Approximate values: calculated results with some random noise added.

The predicted binding energy (positive if they attract) (between neutral defects) for the Mg–Zr complex (Mg_Si–Zr_Si) in alpha-quartz SiO2 (P3221) (remark: Mg_Si–Zr_Si(0) has rearranged away from the named sites; the host may rearrange around Mg_Si–Zr_Si(0); the host may rearrange around Mg_Si(0)), using approximate HSE, is 2.5 eV.
Using approximate HSE, we find that the binding energy (positive if they attract) (between neutral defects) for the Zn–vacancy complex (Zn_Ga–V_P) in 3C-GaP (remark: v_P can rearrange into a lower defect) is 2.3 eV.
What does approximate HSE give for the binding energy (positive if they attract) (between neutral defects) of Ta on Hf's site next to interstitial H in monoclinic HfO2 (P21/c)? about 2.5 eV.
At the approximate HSE level, the binding energy (positive if they attract) (between neutral defects) for the Al–vacancy complex (Al_Ga–V_Ga) in indium gallium zinc oxide InGaZnO4 (P2/m, an ordered alloy) (remark: the host may rearrange around Al_Ga–v_Ga(0); Al_Ga–v_Ga can rearrange into a lower defect; the host may rearrange around v_Ga(0); v_Ga can rearrange into a lower defect) is 0.5 eV.
Checked the approximate HSE binding energy (positive if they attract) (between neutral defects) for the Sn–Sn complex (Sn_Si–Sn_Si) in α-quartz SiO2 (P3221) and got -0.35 eV.
Property: binding energy (positive if they attract) (between neutral defects); system: Al on Si's site next to Al on Si's site in alpha-quartz SiO2 (P3221); approximate HSE value: about -0.26 eV.
Based on approximate HSE, the binding energy (positive if they attract) (between neutral defects) for the F–vacancy complex (F_O–V_Zn) in wurtzite ZnO is estimated at 3.20 eV.
For the binding energy (positive if they attract) (between neutral defects) of the Ge–Ti complex (Ge_Ga–Ti_Ga) in monoclinic Ga2O3, approximate HSE yields 0.57 eV.
The approximate HSE result for the binding energy (positive if they attract) (between neutral defects) of the C–C complex (C_As–C_As) in zincblende AlAs is -0.56 eV.
Note on Si on In's site next to Ti on In's site in bixbyite In2O3 (Ia-3): binding energy (positive if they attract) (between neutral defects) with approximate HSE is 0.16 eV.
Applied to the Si–Si complex (Si_As–Si_As) in zincblende GaAs, approximate HSE gives the binding energy (positive if they attract) (between neutral defects) as about 0.37 eV.
What does approximate HSE give for the binding energy (positive if they attract) (between neutral defects) of S on O's site next to a vacancy of Si in alpha-quartz SiO2 (P3221)? 6.60 eV.
As for the Ge–Sn complex (Ge_C–Sn_C) in C (Fd-3m) (remark: Ge_C–Sn_C(0) may not be converged), the binding energy (positive if they attract) (between neutral defects) with approximate HSE comes out at about -2.9 eV.
Within approximate HSE, the binding energy (positive if they attract) (between neutral defects) for the W–vacancy complex (W_Hf–V_Hf) in hafnium zirconium oxide HfZrO4 (Pc, an ordered alloy) (remark: W_Hf–v_Hf can rearrange into a lower defect; v_Hf(0) can rearrange into a lower defect; the host may rearrange around v_Hf(0); v_Hf can rearrange into a lower defect; a level of W_Hf–v_Hf may be missing) comes to 4.1 eV.
For the C–Ge complex (C_N–Ge_Si) in beta-Si3N4 (P63/m), we find the approximate HSE binding energy (positive if they attract) (between neutral defects) to be about 0.0 eV.
Here the binding energy (positive if they attract) (between neutral defects) for the As–P complex (As_Si–P_Si) in zincblende SiGe (an ordered alloy) (remark: As_Si–P_Si(+1) can rearrange into a lower defect; As_Si–P_Si can rearrange into a lower defect; P_Si(+1) can rearrange into a lower defect) is given by approximate HSE as -0.5 eV.
The approximate HSE result for the binding energy (positive if they attract) (between neutral defects) of the F–H complex (F_O–H_i) in rutile SnO2 (P42/mnm) is about -0.10 eV.
[approximate HSE] The binding energy (positive if they attract) (between neutral defects) for the B–Ni complex (B_Si–Ni_i) in diamond cubic Si (Fd-3m) is 0.2 eV.
